Estimated by a model fitted to DFT

Q: What does ML-estimated HSE06 give for Ba on Hf's site next to Hf on O's site in baddeleyite-type HfO2 (remark: shallow levels aren't counted)?
A: The -1/-2 level, VBM-referenced is 4.43 eV.

Task: estimate the surrogate HSE06 result for the V_Ga defect directly beside the Sr-on-Ga substitution in zinc-blende GaAs in F-43m (remark: shallow levels aren't counted).
Answer: -2/-3 level, VBM-referenced 0.92 eV

Q: What does ML-estimated HSE06 give for the Ta-on-Ga substitution adjacent to the N_O substitutional defect in β-Ga2O3 (remark: shallow levels aren't counted)?
A: The energy of the +2/+1 transition above the valence band top is 1.03 eV.

Task: estimate the ML-predicted HSE06 result for F on Si's site next to Mn on Si's site in diamond cubic Si (remark: shallow levels aren't counted).
Answer: transition level above valence band (+1/0) 0.53 eV